Surrogate-model predictions

{"compound": "C-type scandium oxide", "system": "Ge_Sc-Se_O pair", "method": "ML-estimated HSE06 hybrid DFT", "pair binding energy for Ge_Sc^{•} + Se_O^{×} -> (Ge_Sc-Se_O)^{•} (positive if bound) [eV]": 1.1}
{"compound": "c-indium oxide", "system": "Ca_In-Sn_In pair", "method": "ML-estimated HSE06 hybrid DFT", "remark": "shallow levels aren't counted", "(+/0) level relative to the valence band maximum [eV]": 0.36}